gold (100)/1L antimonene junction by ML-r²SCAN+rVV10 => work of separation without relaxation 1.07 J/m2
iridium oxide (110)/1L MoSSe (Se side down) junction by ML-r²SCAN+rVV10 => work of separation without relaxation 0.49 J/m2
titanium carbide (100)/1L tin diselenide junction by ML-r²SCAN+rVV10 => work of separation without relaxation 0.62 J/m2
scandium (101̄0)/1L gallium telluride junction by ML-r²SCAN+rVV10 => work of separation without relaxation 4.79 J/m2
monolayer ZrNCl on Nb(110) by ML-r²SCAN+rVV10 => work of separation without relaxation 0.78 J/m2
monolayer PtS2 on NiAl(110) by ML-r²SCAN+rVV10 => work of separation without relaxation 1.35 J/m2
monolayer WSSe (Se side down) on Pd(110) by ML-r²SCAN+rVV10 => work of separation without relaxation 1.34 J/m2
indium (101)/1L indium monoselenide junction by ML-r²SCAN+rVV10 => work of separation without relaxation 0.35 J/m2
cobalt disilicide (110)/1L tungsten disulfide junction by ML-r²SCAN+rVV10 => work of separation without relaxation 0.45 J/m2
zirconium carbide (100)/1L tin disulfide junction by ML-r²SCAN+rVV10 => work of separation without relaxation 0.92 J/m2
magnesium (101̄0)/1L zirconium trisulfide junction by ML-r²SCAN+rVV10 => work of separation without relaxation 2.45 J/m2
niobium nitride (100)/1L palladium diselenide junction by ML-r²SCAN+rVV10 => work of separation without relaxation 2.61 J/m2
ruthenium (0001)/1L tin disulfide junction by ML-r²SCAN+rVV10 => work of separation without relaxation 6.29 J/m2
Ti₂CCl₂/1L zirconium trisulfide junction by ML-r²SCAN+rVV10 => work of separation without relaxation 0.28 J/m2
monolayer InSe on Ru(11-20) by ML-r²SCAN+rVV10 => work of separation without relaxation 4.27 J/m2
gold (100)/1L bismuth oxychloride junction by ML-r²SCAN+rVV10 => work of separation without relaxation 0.40 J/m2
iridium oxide (110)/1L antimonene junction by ML-r²SCAN+rVV10 => work of separation without relaxation 2.43 J/m2
monolayer h-BN on Fe(100) by ML-r²SCAN+rVV10 => work of separation without relaxation 0.75 J/m2
monolayer HfSe2 on AuIn2(111) by ML-r²SCAN+rVV10 => work of separation without relaxation 0.48 J/m2
monolayer BiOBr on MoSi2(110) by ML-r²SCAN+rVV10 => work of separation without relaxation 0.51 J/m2
HfSiS/1L bismuth selenide junction by ML-r²SCAN+rVV10 => work of separation without relaxation 0.30 J/m2
nickel monoaluminide (110)/1L antimony telluride junction by ML-r²SCAN+rVV10 => work of separation without relaxation 1.02 J/m2
vanadium nitride (100)/1L tungsten disulfide junction by ML-r²SCAN+rVV10 => work of separation without relaxation 0.57 J/m2